Crystal & Symmetry & System & Theory & Remark & Result \\
\hline
orthorhombic Ga3 V1 & Pmma & - & ML-DFT-r2SCAN & - & rigidity modulus 75 GPa \\
glassy 64ZrO$_{2}$·36TiO$_{2}$ & - & - & ML-r²SCAN with HSE06's shift & a learned potential made the glass; this method failed a lab check & estimated Tauc band gap 4.31 eV \\
orthorhombic Ca1 Cl3 Tl1 & Cmcm & - & ML-r²SCAN+rVV10 & - & electron effective mass m* 0.71 m0 \\
Pt & Fm-3m & dilute Sr solute & ML-DFT-r2SCAN & - & solution enthalpy referenced to the pure solute element -0.43 eV \\